Neural-network predictions for known or invented materials.

ScAu₃ [#139]
functional: ML-DFT-r2SCAN
L* value: 75

Ba₂Au₄Sn₅ [#71]
functional: ML-DFT-r2SCAN
L* value: 82

TiAu₂Co₃ [#65]
functional: ML-DFT-r2SCAN
L* value: 82

Nb2Co9Au [P4/mmm]
functional: ML-DFT-r2SCAN
L* value: 83

Sr₅In₆ [#2]
functional: ML-DFT-r2SCAN
L* value: 80

La₄Ni₃Ag [#25]
functional: ML-DFT-r2SCAN
L* value: 79

Ca₃MgNbGa₅Pd₂ [#123]
functional: ML-DFT-r2SCAN
L* value: 82

Rh₂GaSi [#11]
functional: ML-DFT-r2SCAN
L* value: 74

Dy₂₈V₅As₇S₃₀ [#221]
functional: ML-r2SCAN+rVV10
L* value: 52

Zr₂Pd₉Ga [#123]
functional: ML-DFT-r2SCAN
L* value: 83

Ir₂In₃ [#215]
functional: ML-DFT-r2SCAN
L* value: 73

strontium hafnium selenide [#194]
functional: ML-r2SCAN+rVV10
L* value: 61